Machine-learning estimates for materials that may not exist (not simulated directly)

Within ML-DFT (r2SCAN), a dilute Mn solute in Al is found to have a solution energy E_sol (elemental solute reference) of -0.6 eV.

Within ML-DFT (r2SCAN), a dilute Ru solute in Rh is found to have a solution energy E_sol (elemental solute reference) of 0.1 eV.

Al on InGaAs2(110) was studied in ML-DFT (r2SCAN), where its interfacial energy γ equals 0.6 J m⁻².

Within ML-r2SCAN+rVV10, K4Al2SbTe2I3 [P-4m2, no. 115] is found to have a formation energy per atom of -1.1 eV per atom.